Estimates, from a fitted model

# ML-estimated band gap E_g [electron volts]; ML-estimated electronic dielectric constant; ML-estimated static dielectric constant; ML-estimated atomic volume [Å³]; ML-estimated thermal conductivity [W/(m K)]
Ga2C0.9Na0.1F2: 3.04 3.99 13 14.34 2.58
La2S2Se (P-3m1): 2.89 6.4 16 27.2 2.49
W0.05Te0.95O2: 3.43 5.2 24 14.69 1.95
AuIn5Te2Sn6: 0.38 20.8 41 27.9 8.9
Ag3.2Ba6Si3.8S16: 3.13 5.0 12 24.8 0.69
TiTl2Si3O9 (P63/m): 3.54 3.61 13 13.83 1.88
AgLuCuS3: 1.92 7.3 15 19.61 0.74
Cs0.12Rb1.88YLiBr6 (Fm-3m): 5.61 2.94 8 33.2 0.55
Na0.3Cs0.7F: 9.45 2.17 8 22.3 0.71
K2NaBiCl6: 3.21 3.04 10 29.2 0.59
Na6HoB3O9: 5.22 2.52 9 11.97 1.96
LiZn0.92Cd0.08PS4: 3.28 4.74 7.9 21.1 2.22
Tl0.3Ag0.7GdS2: 2.16 7.2 19 22.9 0.74
TiNi3Te3Cl4O21: 2.99 3.47 7.2 14.54 2.16
Sn0.03Ge0.97O2: 4.59 3.40 10 11.35 25.4
LuTiMn2In3O10: 2.41 4.50 22 12.14 2.56
Ba0.85Eu0.15HgSnS4: 2.50 5.5 13 27.1 0.62
B0.16Au1.84O3: 1.73 7.2 10 12.91 7.3
Cu1.7Ag0.3ZnSnSe4: 1.00 8.8 12 23.4 2.14
Ba0.8GdMn0.2CuSe3: 1.81 7.1 15 25.1 0.98
O6Se2Si: 5.75 3.30 6.9 12.93 4.82
NdAgS2: 2.15 7.2 19 22.3 1.01
Cu1.05K0.05Ga1.8Si0.1O4: 2.76 3.98 12 10.49 4.53
Tb3Co5O12: 1.49 5.4 12 10.76 6.0